Estimated by a model fitted to DFT

2H-AlN, gallium in place of one aluminum atom paired with phosphorus on the aluminum site by ML-predicted HSE06 (remark: shallow levels aren't counted) => 0/-2 ionization level above the VBM 4.93 eV
Hf0.5Zr0.5O2 in hafnia's polar orthorhombic form, with Hf and Zr in alternate (001) planes, Sc_Hf-Zn_Zr complex by surrogate HSE06 => pair binding energy (Sc_Hf(0) + Zn_Zr(0) → Sc_Hf–Zn_Zr(0)) 0.8 eV
3C-SiC, C on Si's site next to interstitial Fe by ML-predicted HSE06 (remark: shallow levels aren't counted) => energy of the +1/0 transition below the conduction band bottom 0.18 eV
rhombohedral LaAlO3, first-neighbour pair formed by Ge on the Al sublattice and the Zr_Al substitutional defect by estimated HSE06 => association energy for Ge_Al(+1) + Zr_Al(+1) → Ge_Al–Zr_Al(+2) -0.06 eV
hexagonal GeO2, Ti on the Ge sublattice directly beside interstitial F by ML-predicted HSE06 => binding energy (positive if they attract) (Ti_Ge(0) + F_i(+1) → Ti_Ge–F_i(+1)) 0.55 eV
polar orthorhombic HfO2, Al at a site normally held by Hf next to a single P atom replacing O by surrogate HSE06 => energy gain upon Al_Hf(-1) + P_O(+1) → Al_Hf–P_O(0) 1.37 eV
m-ZrO2, complex of substitutional Ti on the Zr sublattice and interstitial Cu by estimated HSE06 => binding energy (attraction positive) for Ti_Zr(-1) + Cu_i(-1) → Ti_Zr–Cu_i(-2) 0.26 eV
rutile TiO2, P interstitial with charge +1 by ML-predicted HSE06 => migration energy 0.99 eV